{"formula": "HoV₂O₄", "sg": "R3m", "xc": "ML-r2SCAN+U shifted to the HSE06 gap", "direct absorption at 589 nm [per μm]": 11.5}
{"formula": "MoCrPd", "sg": "Imma", "xc": "ML-r²SCAN", "interband ε2 (3 eV)": 23.7}
{"formula": "LuSbO4", "sg": "I41/a", "xc": "ML-r²SCAN", "vibrational free energy (100 K) [meV/atom]": 65.5}
{"formula": "Mg₃AlSnRh", "sg": "Fmm2", "xc": "ML-r²SCAN", "lowest plasmon [eV]": 13.9}
{"formula": "CuZnF₄", "sg": "I4₁/a", "case": "for T = 300 K", "xc": "ML-r²SCAN", "isochoric heat capacity [MJ/(m³ K)]": 3.16}
{"formula": "SbPS₄", "sg": "Ibca", "xc": "ML-r2SCAN+rVV10 shifted to the HSE06 gap", "onset of direct absorption at 1 per μm [eV]": 2.62}
{"formula": "monoclinic MoO₂ (101̄) on top of cubic Rb₂Te (110)", "xc": "ML-r2SCAN+rVV10 with HSE06 band edges", "remark": "this method failed a lab check", "hole barrier [eV]": 0.98}
{"formula": "KYGa₂O₈", "sg": "F222", "xc": "ML-r2SCAN+U shifted to the HSE06 gap", "refractive index at 589 nm (along c)": 1.74}
{"formula": "Mn₅Ge₂Si₂", "sg": "Pnma", "xc": "ML-r²SCAN", "states at Fermi level [per eV per atom]": 0.393}
{"formula": "Al₁₂Fe₂Si₁₁", "sg": "P2₁/m", "xc": "ML-r²SCAN", "vibrational free energy (50 K) [meV/atom]": 49.9}
{"formula": "YHf2Ni9", "sg": "R-3m", "xc": "ML-r²SCAN", "permittivity at 633 nm (ε1)": -9.1}
{"formula": "K₂CaB₄N₄I₂₀", "sg": "I4₁/a", "xc": "ML-r²SCAN", "Young's modulus [GPa]": 10.4}
{"formula": "Mg2Zn18Fe3Bi", "sg": "Pm", "xc": "ML-r²SCAN", "hydrostatic bulk modulus [GPa]": 78}
{"formula": "LaCa4Pd", "sg": "C2/c", "xc": "ML-r²SCAN", "resistivity times mean free path [×10⁻¹⁶ Ω m²]": 38.4}
{"formula": "Ni₂Si₈Ga", "sg": "C2/m", "xc": "ML-r²SCAN", "resistivity times mean free path along worst axis [×10⁻¹⁶ Ω m²]": 41.2}
{"formula": "Gd₃Al₅O₁₂", "sg": "Cc", "xc": "ML-r²SCAN", "distance to the next conduction band of its spin [eV]": 0.02}